Approximate values: calculated results with some random noise added.

We consider interstitial H in beta-Si3N4 (P63/m), for which the approximate DFT-HSE06 (+/-) level relative to the valence band maximum is 3.11 eV.
Question: For diffusion of aluminum-site germanium via aluminum vacancies in θ-Al2O3 (doubly negative), what is the max. ETS over solute jumps in approximate DFT-HSE06? Answer: about 3.3 eV.
Q: What is the approximate DFT-r2SCAN ΔEc (In0.25Ga0.75As relative to GaAs) for the In0.25Ga0.75As/GaAs(001) heterojunction? A: about -0.4 eV.
The migration barrier along [0 1 0] for fluorine diffusing interstitially in β-Ga2O3 (singly positive) (remark: The lowest form's or the saddle's largest moves, in the smaller cell and then in HSE06, add up to over 0.8 Å, so HSE06's value is less sure; At the highest saddle the closed shell isn't the lowest electronic state), according to approximate DFT-r2SCAN, is 1.39 eV.
For ScOBr/SnO bilayer (remark: this method failed a lab check: barrier for holes), approximate r²SCAN+rVV10 with HSE06 band edges gives the ΔEv (SnO relative to ScOBr) as about 1.82 eV.
With exchange and correlation described by approximate r²SCAN with HSE06 band edges, the Ec − EF at the interface for the Zn/InGaP2(001) interface (remark: this method failed a lab check: a barrier's change between two contacts on one III–V crystal; this method failed a lab check: a barrier's change between two nitrides or other such compounds on Si or Ge) is 0.65 eV.
Modelling R3m InGaZnO4(11-20) on P-421m BaTe3(100) with approximate r²SCAN+rVV10, one finds that the ideal work of separation (W_sep) is 0.82 J m⁻².
Turning to Ta migration by the interstitial mechanism in ZnSe (F-43m, zinc-blende, charge +2, unpaired electrons: 3) (remark: If the spin changes on the way, to 1 unpaired electrons, the barrier in r2SCAN could be as low as 1.30 eV), the approximate DFT-r2SCAN migration barrier for 3D percolation amounts to 1.97 eV.
The predicted binding energy of the complex ((N(O)-N(O))′′ formed from N(O)′ + N(O)′, energy released on pairing) for the N(O)-N(O) associate in rutile GeO2, using approximate DFT-HSE06, is about -0.08 eV.
Checked the approximate DFT-HSE06 (+/0) level relative to the valence band maximum for Mg on Hf's site next to Si on Hf's site in monoclinic HfO2 (P21/c) (remark: the host may rearrange around Mg_Hf–Si_Hf(+1); a lower state of Mg_Hf–Si_Hf(+1) may be missing; the host may rearrange around Mg_Hf–Si_Hf(0)) and got 0.88 eV.
With exchange and correlation described by approximate DFT-HSE06, the binding energy of the complex (neutral defects, energy released on pairing) for the As(B)-Be(B) associate in cubic BAs is 1.5 eV.
Entry for F on O's site next to F on O's site in rutile SnO2 (P42/mnm): approximate DFT-HSE06 binding energy of the complex (neutral defects, energy released on pairing) = -0.9 eV.
